At the ML-r2SCAN+rVV10 level, Y5Sc4SeS9O (space group Pm) shows a ΔH_f of -2.41 eV per atom. At the ML-DFT-r2SCAN level, Au2Pb on c-BN(110) shows an interfacial energy γ of 3.41 J m⁻².